Surrogate-model predictions

Compound & Space group & Case & Theory & Remark & Result \\
\hline
elemental silicon-I & - & Ni-N pair (Ni_i–N_i) & estimated HSE & shallow levels aren't counted & transition level above valence band (+1/0) 0.5 eV \\
rhombohedral lanthanum aluminium oxide & R-3c & P-Lu pair (PLa–LuAl) & ML-HSE & shallow levels aren't counted & transition level above valence band (-2/-3) 4.9 eV \\
monoclinic HfO2 & P21/c & C on Hf's site next to Li on Hf's site & surrogate HSE & shallow levels aren't counted & transition level above valence band (-1/-3) 1.95 eV \\
rutile titanium(IV) oxide & P42/mnm & Li-B pair (Li_i–B_Ti) & surrogate HSE & shallow levels aren't counted & transition level above valence band (+1/0) 0.55 eV \\
beta-gallium sesquioxide & C2/m & N-N pair (N_i–N_O) & ML-HSE & shallow levels aren't counted & transition level above valence band (+1/0) 2.12 eV \\
wurtzite aluminium nitride & - & Fe-Y pair (Fe_i–Y_Al) & ML-estimated HSE & shallow levels aren't counted & transition level above valence band (0/-1) 5.59 eV \\
3C-carborundum & F-43m & O-Cl pair (OC–ClSi) & surrogate HSE & shallow levels aren't counted & transition level above valence band (+1/0) 1.99 eV \\
bixbyite In2O3 & Ia-3 & W on In's site next to interstitial Cl & ML-HSE & shallow levels aren't counted & transition level above valence band (+4/+3) 2.12 eV \\
zircon-type ZrSiO4 & - & Re-Li pair (ReZr–LiZr) & ML-predicted HSE & shallow levels aren't counted & transition level above valence band (-3/-4) 6.42 eV \\
alpha-gallium mononitride & - & Zn-W pair (ZnGa–WGa) & estimated HSE & shallow levels aren't counted & transition level above valence band (+1/0) 2.36 eV \\
bromellite (beryllium monoxide) & - & C-C pair (C_i–C_Be) & ML-predicted HSE & shallow levels aren't counted & transition level above valence band (-2/-4) 8.39 eV \\
wurtzite zinc monoxide & - & Y-Ga pair (YZn–GaO) & ML-HSE & shallow levels aren't counted & transition level above valence band (+4/+2) 0.54 eV \\